Properties predicted by machine learning for materials that may not exist (not first-principles results).

ML-DFT (r2SCAN) predicts that Ta4Co4Ge7 [C2] has a logarithmic derivative of the magnetic moment with respect to volume of 5.79.

ML-DFT (r2SCAN) predicts that AuFeIr6 [P4/mmm] has a logarithmic derivative of the magnetic moment with respect to volume of 0.91.

ML-DFT (r2SCAN) gives Mn2AsF [I212121] a logarithmic derivative of the magnetic moment with respect to volume of 0.25.

ML-DFT (r2SCAN) predicts that NiZnAl4 [P4/nbm] has a logarithmic derivative of the magnetic moment with respect to volume of 2.00.